ML-r2SCAN+U shifted to the HSE06 gap predicts that Ba$_2$Mg$_4$Mn$_9$O$_{24}$ (#186) has an ideal solar cell efficiency for a 0.5 μm thick absorber with direct absorption only of 1.9 %.

ML-r2SCAN+rVV10 predicts that SrLa2O4 (C2/m) has a maximum ω$_{LO}$(Γ) of 568 cm-1.

ML-DFT (r2SCAN) predicts that Nd$_2$Ge$_2$O$_7$ (#92) has a F$_{vib}$(600 K) of -53 meV per atom.

ML-hybrid DFT (HSE06) gives a (110) slab of AcAlN$_2$ (#33) (from the bulk band edges) an electron affinity (EA) of 0.28 eV.

ML-r2SCAN + SOC gives CsSc(CO$_3$)$_2$ (#15) a r2SCAN gap with SOC of 4.08 eV.

ML-r2SCAN+U gives Cs$_2$Np$_6$U$_3$MnO$_{27}$ (#84) a valence-band separation E$_{v1}$ − E$_{v2}$ within the VBM spin channel of 0.015 eV.

ML-r2SCAN+U shifted to the HSE06 gap gives GdVWO6 (P42nm) an energy at which direct absorption first reaches 1 per micrometre of 2.38 eV.

ML-DFT (r2SCAN) gives CaZn$_2$ (#194) an average phonon frequency of 130 cm-1.

ML-DFT (r2SCAN) gives CoNi$_6$Ga (#123) an E of 251 GPa.

ML-r2SCAN+rVV10 predicts that Sr10Cu4O3 (I4/mmm) has a C$_{44}$ of 18.2 GPa.

ML-DFT (r2SCAN) gives Ra$_2$LuPaO$_6$ (#225) a DOS effective mass m*$_{DOS}$ (holes) of 6.8 m_0.

ML-DD-RSH-CAM predicts that the point defect Sc$_{\mathrm{Sb}}$ in zinc blende AlSb (remark: further charges may be stable) has a (0/1-) acceptor level below the conduction band of 1.24 eV.

ML-r2SCAN shifted to the HSE06 gap gives La$_3$AlCrS$_7$ (#1) an ideal solar cell efficiency for a 0.5 μm thick absorber with direct absorption only of 13.0 %.

ML-DFT (r2SCAN) gives Lu$_6$Al$_2$SnSe$_{14}$ (#143) a maximum phonon wavenumber of 379 cm-1.

ML-r2SCAN+rVV10 predicts that BaBe$_3$Ag$_4$Te$_4$Se$_2$ (#63) has a F$_{vib}$(100 K) of 21.6 meV per atom.

ML-r2SCAN+U shifted to the HSE06 gap gives ZnTaSi$_2$O$_6$ (#15) an index of refraction n for 589 nm light of 1.90.